formula & space group & theory & G [GPa] \\
\hline
Ba2Co2Se5 & Pm & ML-r2SCAN+rVV10 & 17.5 \\
YRhP & P-62m & ML-r²SCAN & 69 \\